# Machine-learning estimates for known or invented materials

Crystal  Symmetry  Method  Predicted band gap E$_{g}$ [eV]
La$_{18}$Nb$_{10}$Ge$_{8}$P$_{6}$C$_{3}$  P4/mmm  ML-r²SCAN  0.00